Surrogate-model predictions (not first-principles results)

Crystal & Space group & Theory & Remark & Highest optical phonon frequency at Γ [cm⁻¹] \\
\hline
Mg16HfSn15P32 & No. 82 & ML-r²SCAN & without LO-TO splitting & 381 \\